# Surrogate-model predictions for known or invented materials

When melt-quenched amorphous 37.3Y$_{2}$O$_{3}$·21.4Nb$_{2}$O$_{5}$·41.3HfO$_{2}$ is calculated with ML-DFT-r2SCAN (remark: a learned potential made the glass), the zero-frequency dielectric constant is 20.8.
We ran ML-DFT-r2SCAN on amorphous Zn61Hf32Bi7 oxide (remark: a learned potential made the glass) and found that its zero-frequency dielectric constant is 17.1.
When a P6$_{3}$/mmc AuSn(10$\bar{1}$1)/R$\bar{3}$m NaYS$_{2}$(10$\bar{1}$4) junction is calculated with ML-r2SCAN+rVV10 (remark: this method failed a lab check), the interfacial work of separation is 0.77 J/m^2.
We ran ML-DFT-HSE06 on LaAl3(LuO3)4 (space group P21) and found that its high-frequency relative permittivity is 3.82.